Estimated by a model fitted to DFT

When Re(0001) bonded to corundum-type In2O3(01−12) is calculated with ML-r2SCAN+rVV10 (remark: this method failed a lab check: a work of adhesion's change between two substrates), the work of separation is 2.24 J/m². When a δ-NbN(100)/hexagonal LaGa2(10-12) stack is calculated with ML-r2SCAN+rVV10, the work of separation is 1.68 J/m². When a cubic Xe(100)/perovskite KMgH3(110) stack is calculated with ML-r2SCAN+rVV10, the work of separation is 0.17 J/m². We ran ML-r2SCAN+rVV10 on P63/mmc PtSb(10-11) on P4/nmm ZrSiSe(001) and found that its work of separation is 0.8 J/m². When P-6m2 ZrTe(10-10) on C2/m BiS2(110) is calculated with ML-r2SCAN+rVV10 (remark: this method failed a lab check: work of separation), the work of separation is 0.34 J/m². When a cubic CoO(100)/PbFCl-type LaSF(001) stack is calculated with ML-r2SCAN+rVV10, the work of separation is 0.69 J/m². When a cubic TiRu(110)/B2 ErMg(111) stack is calculated with ML-r2SCAN+rVV10, the work of separation is 3.09 J/m². When P-3m1 CaMg2As2(10-11) on Pmn21 Cu2HgSiSe4(010) is calculated with ML-r2SCAN+rVV10, the work of separation is 0.51 J/m². When a tetragonal WSi2(110)/hexagonal MoTe2(0001) stack is calculated with ML-r2SCAN+rVV10 (remark: this method failed a lab check: work of separation), the work of separation is 0.82 J/m². When a hexagonal Tb(10-10)/orthorhombic Cr3C2(100) stack is calculated with ML-r2SCAN+rVV10, the work of separation is 3.93 J/m². When a wurtzite-stannite Cu2MgSiSe4(010)/trigonal CaCd2P2(10-11) stack is calculated with ML-r2SCAN+rVV10, the work of separation is 0.58 J/m². We ran ML-r2SCAN+rVV10 on a cubic antiperovskite Ca3PN(110)/orthorhombic InS(010) stack and found that its work of separation is 1.04 J/m².